formula & symmetry & case & method & result \\
\hline
GeO & P213, no. 198 & temperature: 300 & ML-r2SCAN & direction-averaged phonon thermal conductivity of the isotopically pure crystal at 300 K from the Boltzmann transport equation with r2SCAN 4.5 W/m-K \\
KZn2(AlO3)Br2 & R32, no. 155 & temp. 300 K & ML-r2SCAN & κL (isotopically pure) 1.35 W/m-K \\
ScAl10P2N9 & P-3c1, no. 165 & temp. 300 K & ML-r2SCAN & κL (isotopically pure) 67 W/m-K \\
SrLa2O4 & Cmcm, no. 63 & temp. 300 K & ML-r2SCAN & κL (isotopically pure) 3.19 W/m-K \\
RbMgCl3 & P63/mmc & at 300 K & ML-r2SCAN+U+rVV10 & κL (isotopically pure) 1.31 W/m-K \\
CsVCl3 & P63/mmc, no. 194 & temp. 300 K & ML-r2SCAN+U+rVV10 & κL (isotopically pure) 1.88 W/m-K \\
SrWMoO7 & P21/c, no. 14 & temperature: 300 & ML-r2SCAN & direction-averaged phonon thermal conductivity of the isotopically pure crystal at 300 K from the Boltzmann transport equation with r2SCAN 0.76 W/m-K \\
NiSO4 & Cmcm & at 300 K & ML-r2SCAN+U & κL (isotopically pure) 10.6 W/m-K \\
Cs2NaCd12P9 & C2/c, no. 15 & temperature: 300 & ML-r2SCAN+rVV10 & direction-averaged phonon thermal conductivity of the isotopically pure crystal at 300 K from the Boltzmann transport equation with r2SCAN 0.65 W/m-K \\
CuGdMgSbO6 & P21, no. 4 & temp. 300 K & ML-r2SCAN & κL (isotopically pure) 4.9 W/m-K \\
ScFe3S6 & R-3 & - & ML-r2SCAN+rVV10 & direction-averaged phonon thermal conductivity of the isotopically pure crystal at 300 K from the Boltzmann transport equation with r2SCAN 3.14 W/m-K \\
Cu2AgP6 & P21/c, no. 14 & temp. 300 K & ML-r2SCAN & κL (isotopically pure) 0.99 W/m-K \\
Na2Li4Sn3Hg3Te12 & I-42m, no. 121 & - & ML-r2SCAN & direction-averaged phonon thermal conductivity of the isotopically pure crystal at 300 K from the Boltzmann transport equation with r2SCAN 0.49 W/m-K \\
Cd3Si5Ag10Hg2S20 & Pm, no. 6 & - & ML-r2SCAN & direction-averaged phonon thermal conductivity of the isotopically pure crystal at 300 K from the Boltzmann transport equation with r2SCAN 0.314 W/m-K \\
MgSb2O4 & R-3m, no. 166 & temp. 300 K & ML-r2SCAN+rVV10 & κL (isotopically pure) 7.4 W/m-K \\
K2Al4GeSiAs2 & P3m1 & temperature: 300 & ML-r2SCAN+rVV10 & direction-averaged phonon thermal conductivity of the isotopically pure crystal at 300 K from the Boltzmann transport equation with r2SCAN 6.2 W/m-K \\